Surrogate-model predictions

Calculations on a C15 YPt2(111)/fcc Rh(100) junction with ML-r²SCAN+rVV10 yield an ideal work of separation (W_sep) of 4.6 J/m².
With ML-r²SCAN+rVV10, we obtain for P-62m TaN(10-10) on Fd-3m ZrW2(110) an ideal work of separation (W_sep) of 4.8 J/m².
With ML-r²SCAN+rVV10, we obtain for a trigonal PtS2(0001)/tetragonal LuVO4(100) junction an ideal work of separation (W_sep) of 0.4 J/m².
Calculations on P63/mmc Re(0001) on C2/m BiSe2(100) with ML-r²SCAN+rVV10 (remark: this method failed a lab check: work of separation) yield an ideal work of separation (W_sep) of 2.7 J/m².
With ML-r²SCAN+rVV10, we obtain for Pnma PbCl2(100) on P42/mnm ZnF2(100) an ideal work of separation (W_sep) of 0.6 J/m².
Calculations on a fcc Pb(100)/trigonal Pd3P2S8(0001) junction with ML-r²SCAN+rVV10 (remark: this method failed a lab check: work of separation) yield an ideal work of separation (W_sep) of 0.2 J/m².
With ML-r²SCAN+rVV10, we obtain for an orthorhombic ThSe2(001)/hexagonal WSe2(0001) junction an ideal work of separation (W_sep) of 0.4 J/m².
With ML-r²SCAN+rVV10, we obtain for P63/mmc WSe2(0001) on R-3m Bi2Se3(0001) an ideal work of separation (W_sep) of 0.3 J/m².
With ML-r²SCAN+rVV10, we obtain for R-3m MgAl2Se4(0001) on R-3m Ba2NF(0001) an ideal work of separation (W_sep) of 0.4 J/m².
With ML-r²SCAN+rVV10, we obtain for a rhombohedral AlF3(10-11)/trigonal Se(10-10) junction an ideal work of separation (W_sep) of 0.2 J/m².
Calculations on a monoclinic As2Se3(010)/cubic NaBr(100) junction with ML-r²SCAN+rVV10 yield an ideal work of separation (W_sep) of 0.3 J/m².
Calculations on Fm-3m SrF2(110) on F-43m CdTe(110) with ML-r²SCAN+rVV10 yield an ideal work of separation (W_sep) of 0.3 J/m².
With ML-r²SCAN+rVV10, we obtain for Cd(0001) on SiC(11−20) (4H structure) (remark: this method failed its lab check) a separation work of 1.4 J/m².
With ML-r²SCAN+rVV10, we obtain for Cmcm TiSi2(010) on Pm-3m SrHg(100) an ideal work of separation (W_sep) of 1.9 J/m².
With ML-r²SCAN+rVV10, we obtain for a hexagonal TaB2(10-11)/hexagonal Ti2InN(10-10) junction an ideal work of separation (W_sep) of 1.7 J/m².
With ML-r²SCAN+rVV10, we obtain for an orthorhombic PtGeSe(010)/rock-salt NiO(100) junction an ideal work of separation (W_sep) of 1 J/m².
With ML-r²SCAN+rVV10, we obtain for a cubic NaCl(100)/tetragonal LaCuOS(101) junction an ideal work of separation (W_sep) of 0.5 J/m².
Calculations on an orthorhombic Y3Ge4(001)/β′-TaRu(101) junction with ML-r²SCAN+rVV10 yield an ideal work of separation (W_sep) of 3 J/m².
Calculations on Cmc21 WP2(010) on Pnma Cr3C(001) with ML-r²SCAN+rVV10 yield an ideal work of separation (W_sep) of 5.2 J/m².
Calculations on an A15 Nb3Au(111)/cubic PrN(100) junction with ML-r²SCAN+rVV10 (remark: this method failed a lab check: work of separation) yield an ideal work of separation (W_sep) of 2.5 J/m².
With ML-r²SCAN+rVV10, we obtain for an α-Li3N(10-10)/cubic GaAs(111)A junction an ideal work of separation (W_sep) of 1.3 J/m².
Calculations on a cubic MgPd(110)/orthorhombic ZrPtGe(100) junction with ML-r²SCAN+rVV10 yield an ideal work of separation (W_sep) of 2.8 J/m².
With ML-r²SCAN+rVV10, we obtain for Al(001) on top of ε-TaN-type TaN(11−20) (remark: this method has passed no lab check, and failed one on pairs that react) a separation work of 2.1 J/m².
With ML-r²SCAN+rVV10, we obtain for a bcc Mo(111)/cubic CdTe(111)A junction (remark: this method failed a lab check: work of separation) an ideal work of separation (W_sep) of 2.1 J/m².